Cu alloyed with Cd (T = 500 K) | ML-DFT-r2SCAN | ΔG_seg at grain boundaries -0.5 eV
film of orthorhombic Pd3S (001) on cubic ZnTe (110) | ML-r2SCAN+rVV10 with HSE06 band edges (remark: this method failed a lab check) | φ_Bn 1.3 eV
Ti3Ta2Sn3 (space group P-62m) | ML-DFT-r2SCAN | estimated E_gap 0.0 eV
Tl2Sn(PO4)2 (space group P-3, no. 147) | ML-DFT-r2SCAN | m_h* 4 m₀
Al0.0625Ga0.9375As0.4375Sb0.5625/In0.625Al0.25Ga0.125As0.8125P0.1875 grown on InP(110) | ML-HSE06+SOC (remark: this method failed a lab check) | VBM of Al0.0625Ga0.9375As0.4375Sb0.5625 relative to In0.625Al0.25Ga0.125As0.8125P0.1875 0.6 eV
Bi2Mo3O12 (space group C2/c), (100) surface, from the bulk band edges | ML-DFT-r2SCAN | E_vac − E_VBM 7.6 eV
trirutile MgSb2O6 (001) deposited on orthorhombic LaOS (110) | ML-r2SCAN+rVV10 (remark: this method failed a lab check) | work of separation (WoS) 1.5 J m⁻²
PtGa2 on GaN (10-10) | ML-r2SCAN with HSE06 band edges (remark: this method failed a lab check) | φ_Bn 1.2 eV
melt-quenched amorphous 55.6ZrO2·23.5Ta2O5·21TiO2 | ML-DFT-r2SCAN (remark: a learned potential made the glass) | static relative permittivity 22
melt-quenched amorphous Sr0.49Si0.48Ti0.03O1.214N0.198 | ML-DFT-HSE06 (remark: a learned potential made the glass) | estimated electronic gap counting tail states 4.3 eV
Zn2Cd4Ge3S12 (space group Fd-3m, no. 227) | ML-DFT-r2SCAN | shear modulus G 32 GPa
SrRhNiAs2 (space group I-4m2) | ML-DFT-r2SCAN | Drude plasma energy ħΩ_p 4.1 eV
Rh2MnSi (space group Fm-3m) | ML-DFT-r2SCAN | Drude plasma energy ħΩ_p 4.8 eV
TiCrAl4 (space group I41md, no. 109) | ML-DFT-r2SCAN | formation energy per atom -0.3 eV/atom
lanthanum scandate (LaScO3) (space group Pnma, no. 62), substitutional Cu impurity at the La site | ML-DD-RSH-CAM (remark: further charges may be stable) | (0/-1) acceptor level above the valence band 2.3 eV
NiScO3 (space group P21/c) | ML-DFT-HSE06 | estimated E_gap 1.4 eV